Estimated by a model fitted to DFT

cubic Y2O3 (space group Ia-3), Cl on O's site next to Cu on Y's site | ML-predicted HSE (remark: shallow levels aren't counted) | trap level E_t − E_v (-1/-2): 5.55 eV
MgO (magnesium oxide) (space group Fm-3m), Mg-site Sb adjacent to an interstitial Mn atom | ML-HSE | binding energy E_b for Sb(Mg) (q = +1) + Mn(i) (q = +2) → (Sb(Mg)-Mn(i)) (q = +3) (energy released on pairing): -0.49 eV
BN (boron nitride) (space group F-43m), B-site Cu adjacent to B-site Sr | surrogate HSE | binding energy E_b for Cu(B) (q = 0) + Sr(B) (q = 0) → (Cu(B)-Sr(B)) (q = 0) (energy released on pairing): 1.61 eV
bixbyite In2O3 (space group Ia-3), Hf on In's site next to Na on In's site | surrogate HSE | binding energy E_b for Hf(In) (q = +1) + Na(In) (q = 0) → (Hf(In)-Na(In)) (q = +1) (energy released on pairing): 0.3 eV
m-zirconium dioxide, Zr-site C adjacent to an interstitial Cl atom | ML-HSE (remark: shallow levels aren't counted) | trap level E_t − E_v (-1/-3): 4.37 eV
ordered Hf0.5Zr0.5O2 (space group Pc), Hf-site Y adjacent to a Zr-site vacancy, an ordered alloy | ML-predicted HSE (remark: shallow levels aren't counted) | trap level E_t − E_v (-2/-3): 1.91 eV
sinoite (disilicon dinitride oxide), N-site C adjacent to Si-site In | estimated HSE (remark: shallow levels aren't counted) | trap level E_t − E_v (0/-1): 1.61 eV
garnet YAG (space group Ia-3d), Ge hopping between interstitial positions, q = +4 | ML-r²SCAN | migration barrier: 1.37 eV
monoclinic hafnia (space group P2_1/c), Hf-site Ca adjacent to Hf-site Ca | ML-HSE (remark: shallow levels aren't counted) | trap level E_t − E_v (-2/-4): 2.04 eV
silicon-I, substitutional Be dopant adjacent to a substitutional Ge dopant | ML-predicted HSE | binding energy E_b for neutral defects (energy released on pairing): -0.01 eV
CdTe (space group F-43m), S migration by the interstitial mechanism, zinc-blende, charge +1 | ML-predicted r²SCAN | migration barrier: 0.75 eV
beta-gallium(III) oxide, Ga-site Cd adjacent to Ga-site Fe | ML-estimated HSE (remark: shallow levels aren't counted) | trap level E_t − E_v (+2/+1): 0.25 eV